Properties predicted by machine learning for known or invented materials

ML-r²SCAN on a learned potential's paths run on Si2BSb in I-42d, Sb migration by the interstitial mechanism, path: the easiest finished: migration barrier = 0.69 eV